MoCl4 (P-1) by ML-r2SCAN+U+rVV10 -> width of the widest forbidden frequency range between phonon bands 35 1/cm
MgYFe3O7 (P21) by ML-r2SCAN shifted to the HSE06 gap -> Abbe number (νd) 17